Surrogate-model predictions

ML-r2SCAN+rVV10 run on cubic ScPd₃(110)/α-Ti₃AlC₂(0001) interface finished: work of separation W_sep = 4.35 J/m²